Neural-network predictions for possibly hypothetical materials (not calculations).

ML-HSE run on Sr2NdSbO6 [R-3], (11-20) surface, from the bulk band edges (remark: 4f levels left out) finished: ionization potential (IP) = 6.90 eV
ML-r²SCAN run on TiZn₂SnO₆ [P2₁2₁2₁, orthorhombic], Sn–Zn exchange defect, charge: 0 finished: total energy change on exchanging the positions of two nearby atoms = 0.46 eV
ML-r2SCAN+rVV10 run on Cs2Sr2Te3 [R-3m] finished: shear modulus = 8.5 GPa
ML-HSE run on MgScFeO₄(10-11) surface [P6₃/mmc, hexagonal], from the bulk band edges finished: ionization potential (IP) = 5.47 eV